| Compound | Symmetry | Method | Remark | Result |
|---|---|---|---|---|
| monoclinic Ta2Au6Al | No. 12 | ML-r²SCAN | - | predicted band gap 0.00 eV |
| a-WZrCrSi (atomic ratio W:Zr:Cr:Si = 42:21:19:18) | - | ML-r²SCAN | a learned potential made the glass | density 11.30 g/cc |